Estimated by a model fitted to DFT

We ran ML-predicted r²SCAN+rVV10 on trigonal Ta₂N(0001)/rhombohedral Ge₄As₂Te₇(0001) (remark: this method failed a lab check: work of separation) and found that its work of separation is 2.4 J/m².

When cubic Cs₂SnCl₆(111)/tetragonal KrF₂(101) is calculated with ML-predicted r²SCAN+rVV10, the work of separation is 0.15 J/m².

When cubic Sr₃SnO(110)/hexagonal Ti₃Se₄(101̄0) is calculated with ML-predicted r²SCAN+rVV10, the work of separation is 1 J/m².

When Ir(001) on AlF3(01−12) (rhombohedral trifluoride structure) is calculated with ML-predicted r²SCAN+rVV10 (remark: this method failed a lab check: a work of adhesion's change between two substrates), the work of separation is 0.44 J/m².

When Fddd TiGe2(111) on I4/mmm ZrAl3(001) is calculated with ML-predicted r²SCAN+rVV10, the work of separation is 2.35 J/m².

We ran ML-predicted r²SCAN+rVV10 on I-43d Cu15Si4(100) on Pm-3m FeNi3(100) and found that its work of separation is 4.09 J/m².

We ran ML-predicted r²SCAN+rVV10 on orthorhombic Y₄C₅(100)/hexagonal Ru(0001) and found that its work of separation is 2.34 J/m².

We ran ML-predicted r²SCAN+rVV10 on orthorhombic LaGaO₃(110)/monoclinic SnNb₂O₆(100) and found that its work of separation is 0.84 J/m².

When cubic V(110)/hexagonal CdS(101̄0) is calculated with ML-predicted r²SCAN+rVV10 (remark: this method failed a lab check: work of separation), the work of separation is 2.15 J/m².

When tetragonal Ti₅Te₄(110)/tetragonal AgAlTe₂(110) is calculated with ML-predicted r²SCAN+rVV10 (remark: this method failed a lab check: work of separation), the work of separation is 0.38 J/m².

We ran ML-predicted r²SCAN+rVV10 on cubic NbC(100)/cubic Lu₂Ti₂O₇(100) (remark: this method failed a lab check: work of separation) and found that its work of separation is 1.05 J/m².

We ran ML-predicted r²SCAN+rVV10 on hexagonal BaAg₅(0001)/tetragonal YB₄(110) and found that its work of separation is 2.47 J/m².

When cubic TaIr₃(110)/tetragonal NbAs(103) is calculated with ML-predicted r²SCAN+rVV10, the work of separation is 3.77 J/m².

We ran ML-predicted r²SCAN+rVV10 on P-6m2 MoC(10-10) on F-43m ScAuSn(100) (remark: this method failed a lab check: work of separation) and found that its work of separation is 2.48 J/m².

We ran ML-predicted r²SCAN+rVV10 on cubic TaC(100)/orthorhombic CsS(011) (remark: this method failed a lab check: work of separation) and found that its work of separation is 0.43 J/m².

When Zn(0001) on YAlO3(001) (orthorhombic perovskite structure) is calculated with ML-predicted r²SCAN+rVV10 (remark: this method failed a lab check: a work of adhesion's change between two substrates), the work of separation is 0.72 J/m².

When tetragonal Ni₃P(100)/orthorhombic PtGe₂(101) is calculated with ML-predicted r²SCAN+rVV10, the work of separation is 2.7 J/m².

We ran ML-predicted r²SCAN+rVV10 on tetragonal MoO₂(001)/TiSi₂(010) [Cmcm] and found that its work of separation is 3.69 J/m².

We ran ML-predicted r²SCAN+rVV10 on the In(101)–AlN(112̄0) interface (remark: this method failed its lab check) and found that its work of separation is 1.1 J/m².

We ran ML-predicted r²SCAN+rVV10 on orthorhombic Cu₃Al(100)/cubic LiZnN(110) (remark: this method failed a lab check: work of separation) and found that its work of separation is 1.86 J/m².

When tetragonal TiAl(101)/orthorhombic LaGaO₃(100) is calculated with ML-predicted r²SCAN+rVV10 (remark: this method failed a lab check: work of separation), the work of separation is 2.4 J/m².

When the Ce(001)–Ca-terminated CaZrO₃(010) interface is calculated with ML-predicted r²SCAN+rVV10 (remark: this method failed a lab check: a work of adhesion's change between two substrates), the work of separation is 1.36 J/m².

When orthorhombic FeAl₆(001)/orthorhombic Ni₂Si(001) is calculated with ML-predicted r²SCAN+rVV10, the work of separation is 3.42 J/m².

When orthorhombic YGe(111)/hexagonal Pd₂Ge(101̄0) is calculated with ML-predicted r²SCAN+rVV10, the work of separation is 2.61 J/m².